compound & symmetry & system & functional & remark & result \\
\hline
In0.125Ga0.875Sb/In0.8125Al0.1875P on InP(001) & - & - & ML-HSE06+SOC & this method failed a lab check & hole barrier from the first layer into the second 1.4 eV \\
ordered AlSb$_{0.5}$As$_{0.5}$ & I$\bar{4}$2d & (102)-oriented surface & ML-r²SCAN+rVV10 & - & surface energy 0.9 J/m² \\
junction between β-In$_{0.5}$Al$_{1.5}$O$_{3}$ and β-Al$_{1.25}$In$_{0.5}$Ga$_{0.25}$O$_{3}$, pseudomorphic on β-Al$_{1.25}$In$_{0.25}$Ga$_{0.5}$O$_{3}$($\bar{2}$01) & - & - & an ML model of a dielectric-dependent hybrid+SOC & this method failed a lab check & hole barrier from the first layer into the second -0.2 eV \\
gallium-arsenic-tellurium glass (10 at.% Ga, 38 at.% As and 52 at.% Te) & - & - & ML-r²SCAN+D3 & a learned potential made the glass & estimated gap without tail states 1.0 eV \\
amorphous Hf0.8Sr0.2O1.54P0.17 on GaN & - & - & ML-r²SCAN with hybrid band edges & a learned potential made the glass; this method failed a lab check & electron barrier 2.1 eV \\
TiAl$_{3}$(101) (I4/mmm) deposited on WSe$_{2}$(0001) (P6$_{3}$/mmc) & - & - & ML-r²SCAN+rVV10 & this method failed a lab check & work of separation 0.7 J/m² \\
ordered CdSe$_{0.2}$S$_{0.8}$ & R3m & (11$\bar{2}$0)-oriented surface & ML-RPBE & - & adsorption energy of H by RPBE 1.2 eV \\
amorphous SiO$_{2}$/HfO$_{2}$ gate stack with 50% Tc–50% Mg oxide dipole layer & - & - & ML-r²SCAN & a learned potential made the glass; this method failed a lab check; the HfO2 is largely crystalline & threshold shift -0.29 V \\